Surrogate-model predictions for materials that may not exist:

ML-r2SCAN+rVV10 run on Os3Ag8TcNa4Br32 (space group Amm2, No. 38) finished: formation energy per atom = -0.60 eV/atom
ML-r2SCAN+rVV10 run on NiBa2 (space group P6_3mc, No. 186) finished: formation energy per atom = 0.07 eV/atom
ML-DFT (r2SCAN) run on Ti10Ga3Sb3 (space group Fmm2) finished: formation energy per atom = -0.55 eV/atom
ML-r2SCAN+rVV10 run on Ca4TiAs2Se4 (space group Cmcm) finished: formation energy per atom = -1.75 eV/atom